tetragonal HgCdTe2(100) [zincblende (110)] covered by orthorhombic FeAl3Si2(001) was studied in ML-r2SCAN+rVV10 (remark: this method failed a lab check), where its W_sep equals 1.36 J/m².

Within ML-r2SCAN+rVV10, P4/mbm KAlF4(001) on Pnma GaO2H(100) (remark: this method failed a lab check) is found to have a W_sep of 0.22 J/m².

R-3m GeSb2Te4(0001) on P63/m Ba4Ta2O9(0001) was studied in ML-r2SCAN+rVV10 (remark: this method failed a lab check), where its W_sep equals 0.24 J/m².

Within ML-r2SCAN+rVV10, I41/amd ThCl4(100) on Pnma Bi2S3(100) (remark: this method failed a lab check) is found to have a W_sep of 0.21 J/m².

Within ML-r2SCAN+rVV10, orthorhombic SrRuO3(100) covered by orthorhombic GeAsSe(001) (remark: this method failed a lab check) is found to have a W_sep of 0.62 J/m².

cubic Tl2PtCl6(100) covered by cubic ZnSe(100) was studied in ML-r2SCAN+rVV10 (remark: this method failed a lab check), where its W_sep equals 0.32 J/m².

Within ML-r2SCAN+rVV10, cubic KTaO3(110) covered by trigonal Co2AlSi2(01-11), fit 3 (remark: this method failed a lab check) is found to have a W_sep of 1.17 J/m².

Within ML-r2SCAN+rVV10, P63/mmc NiSb(0001) on F-43m AlAs(110) (remark: this method failed a lab check) is found to have a W_sep of 2.07 J/m².

Within ML-r2SCAN+rVV10, MgGa2Te4(100) (I-4) covered by rhombohedral PdCoO2(01-12) (remark: this method failed a lab check) is found to have a W_sep of 0.62 J/m².

cubic BaSnO3(100) covered by hexagonal Pd2Si(11-21) was studied in ML-r2SCAN+rVV10 (remark: this method failed a lab check), where its W_sep equals 1.89 J/m².

antifluorite Ir2P(100) covered by cubic LuS(100) was studied in ML-r2SCAN+rVV10 (remark: this method failed a lab check), where its W_sep equals 3.88 J/m².

Within ML-r2SCAN+rVV10, tetragonal Cu2HgGeS4(110) covered by hexagonal Pd2Si(10-10), fit 3 (remark: this method failed a lab check) is found to have a W_sep of 1.45 J/m².

P42/mnm MgF2(101) on Pmc21 AlInN2(010) [wurtzite (10-10)], fit 2 was studied in ML-r2SCAN+rVV10 (remark: this method failed a lab check), where its W_sep equals 0.90 J/m².

trigonal SiO2(10-10) covered by fcc Pb(100) was studied in ML-r2SCAN+rVV10 (remark: this method failed a lab check), where its W_sep equals 1.32 J/m².

Within ML-r2SCAN+rVV10, chalcopyrite CuAlTe2(001) covered by rhombohedral NiBr2(0001) (remark: this method failed a lab check) is found to have a W_sep of 0.14 J/m².

Within ML-r2SCAN+rVV10, Pnnm FeAs2(010) on P4/nbm BaAl2Te4(100) (remark: this method failed a lab check) is found to have a W_sep of 0.41 J/m².

Fm-3m MgO(100) on Pnnm Pd2B(110), fit 2 was studied in ML-r2SCAN+rVV10 (remark: this method failed a lab check), where its W_sep equals 0.93 J/m².

orthorhombic AlInN2(100) [wurtzite (11-20)] covered by cubic CsF(100) was studied in ML-r2SCAN+rVV10 (remark: this method failed a lab check), where its W_sep equals 1.24 J/m².

Within ML-r2SCAN+rVV10, R-3m KYS2(10-14) on I4/mcm Ba3SiO5(112) (remark: this method failed a lab check) is found to have a W_sep of 0.75 J/m².

Within ML-r2SCAN+rVV10, tetragonal NbP(101) covered by body-centered tetragonal In(001) (remark: this method failed a lab check) is found to have a W_sep of 1.85 J/m².

P-3m1 Co2AlSi2(11-20) on I-42m Cu2HgGeS4(001) was studied in ML-r2SCAN+rVV10 (remark: this method failed a lab check), where its W_sep equals 1.05 J/m².

Within ML-r2SCAN+rVV10, Fm-3m BaS(100) on C2/m MgV2O6(001) (remark: this method failed a lab check) is found to have a W_sep of 0.57 J/m².

Within ML-r2SCAN+rVV10, tetragonal BaTiO3(210) covered by cubic RuSi(100) (remark: this method failed a lab check) is found to have a W_sep of 1.58 J/m².

Within ML-r2SCAN+rVV10, cubic LaSe(100) covered by B2 ErMg(110), fit 2 (remark: this method failed a lab check) is found to have a W_sep of 1.24 J/m².

Within ML-r2SCAN+rVV10, hexagonal ZnO(10-10) covered by rhombohedral TlSbTe2(10-14) (remark: this method failed a lab check) is found to have a W_sep of 0.75 J/m².

cubic LaAlO3(100) covered by cubic KCl(100), fit 2 was studied in ML-r2SCAN+rVV10 (remark: this method failed a lab check), where its W_sep equals 0.70 J/m².

NiTe(0001) (R-3m) covered by tetragonal WSi2(110) was studied in ML-r2SCAN+rVV10 (remark: this method failed a lab check), where its W_sep equals 1.25 J/m².

tetragonal BiOCl(001) covered by CsCl-type YbPd(110) was studied in ML-r2SCAN+rVV10 (remark: this method failed a lab check), where its W_sep equals 0.75 J/m².

Pca21 HfO2(100) on F-43m AlSb(110) was studied in ML-r2SCAN+rVV10 (remark: this method failed a lab check), where its W_sep equals 0.97 J/m².

columbite CaNb2O6(100) covered by hexagonal Ti(0001), fit 2 was studied in ML-r2SCAN+rVV10 (remark: this method failed a lab check), where its W_sep equals 2.24 J/m².

cubic Si(100) covered by cubic SrF2(111) was studied in ML-r2SCAN+rVV10 (remark: this method failed a lab check), where its W_sep equals 0.57 J/m².

rutile IrO2(100) covered by cubic Ca3SnO(100) was studied in ML-r2SCAN+rVV10 (remark: this method failed a lab check), where its W_sep equals 2.73 J/m².